Values estimated by a neural network for known or invented materials (not simulated directly):

At the ML-r2SCAN level, Ti₃Mn₂Nb₃ (Immm) shows a volume of 16.1 Å³/atom.
At the ML-r2SCAN+rVV10 with HSE06 band edges level, a HoNiSb(110) (F4̄3m)/zinc gallate (110) (Fd3̄m) junction (remark: 4f levels left out) shows a conduction offset (film less substrate) of -0.42 eV.
According to ML-r2SCAN, Ni₈CaAs₂₄ (Pm3̄) has a lead of parallel spins over the best other order of 2 meV per magnetic atom.
At the ML-HSE06 level, ThAgYS₄ (P4₁22) shows a predicted least direct gap of 2.83 eV.